Values estimated by a neural network for real and hypothetical materials (not calculations).

Q: What does ML-HSE06 with spin–orbit coupling give for the In0.3125Ga0.6875As0.25Sb0.75/Al0.875Ga0.125As0.0625Sb0.9375 heterojunction on a (110) GaSb substrate?
A: The predicted E_g(Al0.875Ga0.125As0.0625Sb0.9375) is 1.44 eV.